Estimates, from a fitted model

# ML-estimated formation enthalpy [eV/at.]; ML-estimated coefficient of thermal expansion [10⁻⁶/K]; ML-estimated volume per atom [Å³]; ML-estimated bulk modulus [GPa]
ZrCo3 | -0.29 11 13.20 170
NaNb2O8Rb3 | -2.49 28 18.00 40
Rb2SiBr6 | -1.47 41 32.3 13
zinc fluoride (Zn2F5) (C2/c, #15) | -2.38 17 11.87 55
Sb5AsN10 | 0.37 12 15.82 60
zirconium platinum phosphide (Zr5Pt9P7) | -1.04 10 15.78 190
Ta-Ga compound TaGa2 | -0.21 10 17.03 130
B3Te2H9N2O10 | -1.21 24 10.35 25